Estimates, from a fitted model

For each compound: ML-estimated θ_D [K]; ML-estimated incompressibility [GPa]; ML-estimated volume per atom [Å³]; ML-estimated coefficient of linear thermal expansion [10⁻⁶ K⁻¹]
AlCrGe | 414 99 14.74 14.3
ErSi12Ru4 | 545 175 14.56 8.6
Ho0.06Nd0.94 | 162 33.3 33.9 13.1
NaKCr2O7 | 288 25.2 15.54 25.1
SnFe3S | 295 114 14.21 13.7
Ta0.53P0.5Se2 | 181 29.6 24.3 13.4
I2SiTi | 179 26.1 28.7 21.0
TmAsS | 311 96 19.79 13.0
NdCuAl (P63mc) | 275 73 20.4 13.8
TcS0.16O1.84 | 538 200 11.09 7.6
MgPtBi | 207 96 21.9 12.9
DyGeNd | 248 63 26.7 11.1
TaSe0.7S1.3 | 215 49.2 20.4 10.6
Ba2SrNi6P6 | 313 76 17.85 13.8
Ba0.51Eu0.34Ir4As12 | 291 132 19.16 8.1
Sm(As3Ru)4 | 352 133 18.02 9.2